## Na2Sc2ThTe6 (C2/m)
ML-DFT-r2SCAN results
electronic dielectric permittivity εel (r2SCAN meta-GGA): 7.55